{"formula": "Y4MgCr3O12", "sg": "P-1", "xc": "ML-HSE06", "estimated band gap [eV]": 1.7}
{"formula": "HgZnTe2", "sg": "R3m", "xc": "ML-HSE06", "estimated band gap [eV]": 0.8}
{"formula": "triclinic Al9P8N", "sg": "P1", "xc": "ML-HSE06", "estimated band gap [eV]": 2.1}
{"formula": "trigonal Ga2TcSc3", "sg": "P-3m1", "xc": "ML-HSE06", "estimated band gap [eV]": 0.0}
{"formula": "MgGeSe2", "sg": "P-3m1", "xc": "ML-HSE06", "estimated band gap [eV]": 1.2}
{"formula": "trigonal Ba2K2Si2O7", "sg": "P-31m", "xc": "ML-HSE06", "estimated band gap [eV]": 5.9}
{"formula": "SrZr3Ag4Sb5", "sg": "P3m1", "xc": "ML-HSE06", "estimated band gap [eV]": 0.0}
{"formula": "Pt2GaCrO8", "sg": "Cmmm", "xc": "ML-HSE06", "estimated band gap [eV]": 0.0}
{"formula": "rhombohedral Ga3P6N13", "sg": "R3m", "xc": "ML-DD-r2SCANH with spin-orbit coupling", "estimated band gap [eV]": 5.3}
{"formula": "rhombohedral Hf2Sc6CuN9", "sg": "R-3m", "xc": "ML-HSE06", "estimated band gap [eV]": 1.0}
{"formula": "monoclinic In2Si3Sb2", "sg": "Pm", "xc": "ML-HSE06+D3", "estimated band gap [eV]": 0.0}
{"formula": "trigonal ZrInCuSe2S", "sg": "P-3m1", "xc": "ML-HSE06", "estimated band gap [eV]": 0.5}
{"formula": "tetragonal Au2SrBa4O8", "sg": "I4/mmm", "xc": "ML-DD-RSH-CAM with spin-orbit coupling", "estimated band gap [eV]": 3.9}
{"formula": "C28H20Cl2F10P2Pt", "sg": "P-1", "xc": "ML-HSE06", "estimated band gap [eV]": 3.9}
{"formula": "rhombohedral Zn4HgK16P8", "sg": "R-3m", "xc": "ML-HSE06", "estimated band gap [eV]": 1.8}
{"formula": "LiP3H2", "sg": "P6122", "xc": "ML-HSEsol", "estimated band gap [eV]": 2.6}